Estimates, from a fitted model

# ML-estimated band gap [electron volts]; ML-estimated thermal conductivity κ [W/(m K)]
Ga2Se7W2 = 1.07, 3.17
rhodium iron sulfide (Rh2FeS4) = 0.63, 4.84
ZnCdGeSe4 = 2.08, 1.54
samarium gold sulfide (SmAuS3) (Pnma, No. 62) = 1.66, 1.40
CuGdSeO = 2.56, 2.04
rubidium nickel selenide (Rb2Ni3Se4) = 0.94, 1.55
CH6NGeCl3 = 4.28, 1.01
RbSnCl2Br = 2.88, 0.53
Sb1.098Y0.03Se2 = 1.16, 0.95
K4TlIn9Ag2S17 = 2.24, 0.85
Er0.7Dy0.3V2BiO8 = 2.70, 2.10
Er0.95Sc0.05BiW2O9 = 3.26, 1.44
Nd1.4Sr1.2Ca0.4Mg1.6Zn0.4O7 = 4.43, 2.14
Cd0.75Zn0.25S9Pb2Bi4 = 1.09, 0.60
Ag3CrF6 (P21/c) = 2.98, 0.69
Sm2MnHgO6 = 1.92, 1.55